TmNi4Sn2 (space group I4/mcm) by ML-DFT (r2SCAN) => elastic constant (C66) 34.9 GPa
Mg4In6Ag9P4 (space group I4/m) by ML-DFT (r2SCAN) => elastic constant (C66) 24.0 GPa
Zn$_{2}$Sr$_{2}$Sb$_{3}$ (space group C2/m) by ML-DFT (r2SCAN) => elastic constant (C66) 25.6 GPa
NbNi$_{2}$Zn (space group P4/mmm) by ML-DFT (r2SCAN) => elastic constant (C66) 61.4 GPa
BaSr$_{6}$Y$_{2}$ (space group C2/m) by ML-DFT (r2SCAN) => elastic constant (C66) 10.4 GPa
Ag2ZnCoF6 (space group P21/c) by ML-r2SCAN+U => elastic constant (C66) 27.5 GPa
ZrSbSe4 (space group C2/m) by ML-r2SCAN+rVV10 => elastic constant (C66) 13.4 GPa
POF (space group Cc) by ML-r2SCAN+rVV10 => elastic constant (C66) 6.5 GPa
Pr$_{2}$Mn$_{5}$Al$_{3}$Si$_{5}$ (space group C2/m) by ML-DFT (r2SCAN) => elastic constant (C66) 81.3 GPa
Nd$_{4}$Ir$_{3}$Pd (space group Pmm2) by ML-DFT (r2SCAN) => elastic constant (C66) 35.8 GPa
Ba$_{3}$SrAg$_{8}$Sn$_{4}$ (space group P4/mmm) by ML-DFT (r2SCAN) => elastic constant (C66) 16.9 GPa
AgTi$_{2}$Fe$_{3}$ (space group P4/mmm) by ML-DFT (r2SCAN) => elastic constant (C66) 55.3 GPa
Sc$_{5}$Ga$_{15}$Ni$_{16}$Pt$_{4}$ (space group P4/mmm) by ML-DFT (r2SCAN) => elastic constant (C66) 66.8 GPa
Ag$_{6}$Ru$_{5}$Ir (space group Immm) by ML-DFT (r2SCAN) => elastic constant (C66) 79.0 GPa
LaZn$_{12}$InAg$_{2}$Hg$_{2}$ (space group Pmmm) by ML-DFT (r2SCAN) => elastic constant (C66) 32.5 GPa
La$_{5}$As$_{3}$ (space group Pnma) by ML-DFT (r2SCAN) => elastic constant (C66) 31.4 GPa
Co$_{3}$Ni (space group I4/mmm) by ML-DFT (r2SCAN) => elastic constant (C66) 156.5 GPa
SrCaW$_{2}$O$_{8}$ (space group I$\bar{4}$m2) by ML-r2SCAN+U => elastic constant (C66) 10.2 GPa
Ba2CuTeO6 (space group No. 2) by ML-DFT (r2SCAN) => elastic constant (C66) 44.9 GPa
ScCoC2 (space group P4/nmm) by ML-DFT (r2SCAN) => elastic constant (C66) 170.7 GPa
SrVCr$_{3}$ (space group C2/m) by ML-DFT (r2SCAN) => elastic constant (C66) 29.4 GPa
Ag2FeIrO6 (space group P21/c) by ML-r2SCAN+U => elastic constant (C66) 69.0 GPa
Co$_{2}$NbSn (space group I4/mmm) by ML-DFT (r2SCAN) => elastic constant (C66) 102.5 GPa
Au5Ga (space group Cmmm) by ML-DFT (r2SCAN) => elastic constant (C66) 18.0 GPa
TaYC$_{2}$ (space group Pnma) by ML-DFT (r2SCAN) => elastic constant (C66) 116.3 GPa
U$_{2}$In$_{3}$Si$_{4}$ (space group P2$_{1}$/c) by ML-DFT (r2SCAN) => elastic constant (C66) 45.3 GPa
Pd$_{6}$CuAl (space group P4/mmm) by ML-DFT (r2SCAN) => elastic constant (C66) 67.0 GPa
SbInNbO$_{6}$ (space group Cmm2) by ML-r2SCAN+U => elastic constant (C66) 54.2 GPa
Ta$_{5}$Cu$_{2}$Ge (space group I4/mcm) by ML-DFT (r2SCAN) => elastic constant (C66) 100.4 GPa
Li$_{2}$Yb$_{2}$GeSe$_{6}$ (space group Cc) by ML-DFT (r2SCAN) => elastic constant (C66) 17.9 GPa
Tl2ZnPdF6 (space group P4/mmm) by ML-DFT (r2SCAN) => elastic constant (C66) 26.6 GPa
RbYZnSe$_{3}$ (space group Cmcm) by ML-r2SCAN+rVV10 => elastic constant (C66) 19.3 GPa